Machine-learning estimates, not calculations

Formula  Functional  Remark  Work of separation [J/m²]
MgPd(110) [Pm-3m]/La2Si2O7(011) [P21/c] interface  ML-estimated r²SCAN+rVV10  this method failed a lab check: work of separation  1
Ti2N(210) [P42/mnm]/NbIr3(111) [Pm-3m] interface  ML-estimated r²SCAN+rVV10  -  4.6
Mg2Si(110) [Fm-3m]/SiC(100) [F-43m] interface  ML-estimated r²SCAN+rVV10  -  3.3
MgPd(110) [Pm-3m]/Ru2Si(001) [Pnma] interface  ML-estimated r²SCAN+rVV10  -  2.9
RuAl(100) [Pm-3m]/Ag3AsS3(11-20) [R3c] interface  ML-estimated r²SCAN+rVV10  this method failed a lab check: work of separation  3.1
Hg3S2Cl2(100) [I213]/C(100) [Fd-3m] interface  ML-estimated r²SCAN+rVV10  -  1.4
TiRe(100) [Pm-3m]/Ni3Sn4(20-1) [C2/m] interface  ML-estimated r²SCAN+rVV10  -  3.9
film of Ta(110) on Y2Si2O7(111) (thortveitite type)  ML-estimated r²SCAN+rVV10  this method failed a lab check: a work of adhesion's change between two substrates  1.4
MgPd(111) [Pm-3m]/Sc3InN(100) [Pm-3m] interface  ML-estimated r²SCAN+rVV10  -  2.8
film of In(101) on B-terminated YB2(0001) (aluminium diboride type)  ML-estimated r²SCAN+rVV10  this method has passed no lab check, and failed one on pairs that react  2.4
RbLuSe2(10-14) [R-3m]/BiNbO4(010) [Pnna] interface  ML-estimated r²SCAN+rVV10  -  0.5
HfSi(210) [Pnma]/Cu(110) [Fm-3m] interface  ML-estimated r²SCAN+rVV10  -  2.9
In(101) on Ni2Si(101) (Co2Si structure)  ML-estimated r²SCAN+rVV10  this method has passed no lab check, and failed one on pairs that react  2.1
Au(110) [Fm-3m]/AlP(110) [F-43m] interface  ML-estimated r²SCAN+rVV10  this method failed a lab check: work of separation  1.6
Nb3Si(110) [P42/n]/MgTiO3(10-14) [R-3] interface  ML-estimated r²SCAN+rVV10  this method failed a lab check: work of separation  2.2
CuRhO2(10-14) [R-3m]/HfSiO4(100) [I41/amd] interface  ML-estimated r²SCAN+rVV10  -  0.6
BiInO3(100) [Pna21]/RbHoO2(10-11) [R-3m] interface  ML-estimated r²SCAN+rVV10  -  1.1
GaN(110) [F-43m]/FeGa3(101) [P42/mnm] interface  ML-estimated r²SCAN+rVV10  -  2.3
GaSe(0001) [P-6m2]/Nd2O3(0001) [P-3m1] interface  ML-estimated r²SCAN+rVV10  -  0.4
NdGa2(10-12) [P6/mmm]/Cu2GeTe3(010) [Imm2] interface  ML-estimated r²SCAN+rVV10  -  1.7
Si(111) [Fd-3m]/GaAs(111)A [F-43m] interface  ML-estimated r²SCAN+rVV10  -  1.8
W(100) [Im-3m]/TiB2(10-11) [P6/mmm] interface  ML-estimated r²SCAN+rVV10  -  4.9
HfSiS(001) [P4/nmm]/Cu6Sn5(001) [C2/c] interface  ML-estimated r²SCAN+rVV10  -  0.8
YSi2(10-11) [P6/mmm]/RbTbSe2(0001) [R-3m] interface  ML-estimated r²SCAN+rVV10  this method failed a lab check: work of separation  0.3